Estimated by a model fitted to DFT

tetragonal Mo2B(101) with a cubic Nb3Ge(111) overlayer by ML-predicted r2SCAN+rVV10 → work of separation 4.8 J/m²